Values estimated by a neural network for known or invented materials.

The (102) face of ScZn2Co3P3 (Pmma, #51) was studied in ML-r2SCAN, where its surface energy γ equals 1.5 J/m^2.
A neutral Si vacancy in Sr3Ce6Si6Ni14P7 (P3m1, #156) (Si-rich) was studied in ML-r2SCAN, where its formation energy E_f equals 2.6 eV.
CsErCdTe3 (Cmcm) was studied in ML-r2SCAN, where its static dielectric constant ε0 equals 12.
Within ML-r2SCAN, the (010) surface of KH2PO3 (P21/c) is found to have a surface energy γ of 0.2 J/m^2.
The (110) surface of BaCdTe2 (I-42d) was studied in ML-r2SCAN, where its IP equals 4.9 eV.
RaY2O4 (P6_3, #173) was studied in ML-r2SCAN, where its B0 equals 99 GPa.
The (110) face of beta-zinc tetraborate was studied in ML-r2SCAN, where its IP equals 7.2 eV.
Within ML-r2SCAN, Pt in the Al matrix (T = 800 K) is found to have a free energy of solute segregation to grain boundaries of -0.6 eV.
Te6H3KY2O4 (Cc, #9) was studied in ML-r2SCAN+rVV10, where its hole effective mass mh* equals 0.8 m₀.
Within ML-r2SCAN, aluminium oxyfluoride (I-4m2, #119) is found to have an ion-clamped dielectric constant (r²SCAN) of 2.3.
Within ML-r2SCAN+rVV10 with HSE06 band edges, P-3m1 Co2AlSi2(11-20) on P63mc InN(0001)A (remark: this method failed a lab check) is found to have a φBn of -0.6 eV.
Within ML-r2SCAN, Pb8Te (I4/mmm, #139) is found to have a plasma frequency ωp of 6.1 eV.
a-GeSbS (atomic ratio Ge:Sb:S = 14:35:51) was studied in ML-r2SCAN+rVV10 (remark: a learned potential made the glass), where its gravimetric density equals 4.1 g/cm3.
Within ML-r2SCAN, ZrNb2Re3 (P-3m1, #164) is found to have a B0 of 256 GPa.
the Zn(0001)/SnO2-terminated BaSnO3(001) interface was studied in ML-r2SCAN+rVV10 with HSE06 band edges, where its φBn equals -0.1 eV.
the YS/Si(110) contact was studied in ML-r2SCAN with HSE06 band edges (remark: this method failed a lab check), where its φBn equals 0.7 eV.